Estimates, from a fitted model

ML-estimated volume per atom [Å³ per atom]:
ZrCo2Si2 (#139) is 13.59
KYSe2 is 28.6
SrBeK4O4 is 17.84
Cs3BSb2 is 43.4
LiY2HO3 is 11.42
AgSbH6C4Cl2F6 is 13.63
TeH2BrF5 is 15.84
ZnSi4O9 is 12.73
Rb2NaBiI6 is 44.0
RbSc0.8Ga0.2Cr2O8 is 16.58
KSrSb is 38.0
Rb3HgO2 is 25.8
Hg5AlInS8 is 23.9
Ag0.3Na0.7Bi2AuO5 is 15.35
Pr3NbO7 (Pnma) is 14.50
KAgH24Al16Ir4O12 is 10.61
Mn2InSbS5 is 21.3
Y5Al3 is 26.2
Ag2CdSiSe4 is 25.0
Rb0.04Tl1.96Ge2Se7 is 28.2
RbV3S2O12 is 13.20
Au5B2Ge is 14.77
I2Se3V4 is 22.6
Se2Sb6O19 is 13.39
LuIn3B4O12 is 10.71
BaCuSbSe2O (P21/m) is 23.3
ordered CsIn0.5Ga0.5Te2 is 40.3
TaB2Ru is 10.43
FePH4NO4Br is 11.55
Nb3S5 (#62) is 17.75
CeBrO is 21.3
Dy2Fe2SiC is 16.27